Approximate values from a learned model for materials that may not exist (not simulated directly)

With ML-HSE06 on a learned potential's paths, we obtain for S vacancy migration in In3Se4S in #1 (ion charge: -2, path: the easiest) a migration barrier of 1.37 eV.
Calculations on Fe2Pr2O3Se2 in #139 with ML-r2SCAN and HSE06 yield a static dielectric constant of 21.7.
Calculations on CaGa2Si2O8 in P-1 with ML-r2SCAN meta-GGA (remark: without LO-TO splitting) yield a highest zone-center phonon of 1083 cm⁻¹.
Calculations on Pnma LaYO3 (100) on I4/mmm Ba2ZnN2 (110) with ML-r2SCAN+rVV10 (remark: this method failed a lab check) yield a work of separation of 1.06 J/m².